Predictions of a model fitted to DFT for real and hypothetical materials.

According to ML-HSE06, a missing sulfur atom in orthorhombic AgGdSSe2Sr (space group No. 63) (remark: further charges may be stable) has a transition level ε(+/0) measured from the VBM of 0.89 eV.

At the ML-r2SCAN with HSE06 band edges level, substitutional yttrium on the cadmium site in orthorhombic ordered Cd0.5Zn0.5S (space group No. 26) (remark: further charges may be stable) shows a transition level ε(+/0) measured from the VBM of 2.59 eV.

According to ML-DD-RSH-CAM, substitutional vanadium on the calcium site in monoclinic Ca4O9Ta2 (space group No. 14) (remark: further charges may be stable) has a transition level ε(+/0) measured from the VBM of 4.66 eV.

At the ML-r2SCAN with HSE06 band edges level, O vacancy in C9H11NO5S (space group P21) (remark: further charges may be stable) shows a transition level ε(+/0) measured from the VBM of 0.57 eV.

At the ML-HSE06 level, Ta on Hf's site in Hf3SiO8 (space group I-42m) (remark: further charges may be stable) shows a transition level ε(+/0) measured from the VBM of 4.49 eV.

According to ML-r2SCAN with HSE06 band edges, Tb on Sn's site in Zn2SnO4 (space group Imma) (remark: further charges may be stable; 4f levels left out) has a transition level ε(+/0) measured from the VBM of 0.26 eV.

At the ML-r2SCAN with HSE06 band edges level, a missing oxygen atom in orthorhombic GeO4Zr (space group No. 65) (remark: further charges may be stable) shows a transition level ε(+/0) measured from the VBM of 3.08 eV.

At the ML-r2SCAN with HSE06 band edges level, substitutional fluorine on the sulfur site in orthorhombic perovskite CaHfS3 (remark: further charges may be stable) shows a transition level ε(+/0) measured from the VBM of 2.37 eV.

At the ML-r2SCAN+rVV10 with HSE06 band edges level, Zr on La's site in La2MgSrTe5 (space group Cmc21) (remark: further charges may be stable) shows a transition level ε(+/0) measured from the VBM of 1.02 eV.

At the ML-DD-RSH-CAM level, interstitial Li in AgInS2 (space group Pna21) (remark: further charges may be stable) shows a transition level ε(+/0) measured from the VBM of 2.12 eV.

At the ML-HSE06 level, a native selenium interstitial in tetragonal BeMg4Se5 (space group No. 82) (remark: further charges may be stable) shows a transition level ε(+/0) measured from the VBM of 0.59 eV.

At the ML-HSE06 level, O vacancy in Y2O2Te (space group I4/mmm) (remark: further charges may be stable) shows a transition level ε(+/0) measured from the VBM of 1.39 eV.

At the ML-HSE06 level, substitutional iridium on the copper site in monoclinic Cu2SSiTe3Zn (space group No. 8) (remark: further charges may be stable) shows a transition level ε(+/0) measured from the VBM of 0.37 eV.

At the ML-DD-RSH-CAM level, a silicon-on-cadmium antisite defect in orthorhombic Cd2O4Si (space group No. 74) (remark: further charges may be stable) shows a transition level ε(+/0) measured from the VBM of 4.25 eV.

At the ML-r2SCAN with HSE06 band edges level, a missing vanadium atom in monoclinic LiNa3O12P3V (space group No. 8) (remark: further charges may be stable) shows a transition level ε(+/0) measured from the VBM of 0.91 eV.

According to ML-r2SCAN with HSE06 band edges, a missing tellurium atom in triclinic CuGeO13S2Te2 (space group No. 2) (remark: further charges may be stable) has a transition level ε(+/0) measured from the VBM of 1.15 eV.